Machine-learning estimates, not calculations

formula & functional & remark & ideal work of separation [J/m2] \\
\hline
orthorhombic Sr$_2$PdO$_3$ (001)/hexagonal CdS (0001)A junction & ML-predicted r²SCAN+rVV10 & - & 0.85 \\
C2/m NbTe2(20-1) on P63/mmc NiSb(10-11) & ML-predicted r²SCAN+rVV10 & - & 1.12 \\
cubic DyH$_2$ (111)/cubic ZrMo$_2$ (100) junction & ML-predicted r²SCAN+rVV10 & - & 2.6 \\
tetragonal In (001)/cubic Mo (111) junction & ML-predicted r²SCAN+rVV10 & - & 2.89 \\
hexagonal Ru$_7$B$_3$ (0001)/orthorhombic AgCu$_2$PS$_4$ (010) junction & ML-predicted r²SCAN+rVV10 & this method failed a lab check: work of separation & 2.46 \\
monoclinic BiO$_2$ (11$\bar{1}$)/cubic CaO (100) junction & ML-predicted r²SCAN+rVV10 & - & 0.84 \\
NiAl (110) on PtSi (111) & ML-predicted r²SCAN+rVV10 & this method has passed no lab check, and failed one on pairs that react & 2.84 \\
Ga (010) on MoSi-ended Mo$_3$Si (001) & ML-predicted r²SCAN+rVV10 & this method has passed no lab check, and failed one on pairs that react & 2.68 \\
monoclinic CoGe (001)/cubic TlCl (110) junction & ML-predicted r²SCAN+rVV10 & this method failed a lab check: work of separation & 1.22 \\
cubic PaN (100)/tetragonal Nb$_4$O$_5$ (100) junction & ML-predicted r²SCAN+rVV10 & - & 2.97 \\
Pm-3m RuAl(111) on P21 Te2O5(001) & ML-predicted r²SCAN+rVV10 & this method failed a lab check: work of separation & 2.11 \\
cubic LiGa (110)/cubic LaNi$_2$ (110) junction & ML-predicted r²SCAN+rVV10 & - & 2.18 \\